Ge/ZnSe0.375Te0.625 heterojunction grown on GaAs(001); ML-HSE06 + spin-orbit coupling (remark: this method failed a lab check); ΔEv (Ge relative to ZnSe0.375Te0.625): 0.63 eV
aluminum nitride (AlN) in P6_3mc, #186, Ca_Al; ML-DFT-r2SCAN (remark: further charges may be stable); acceptor ionization energy (−/0): 1.11 eV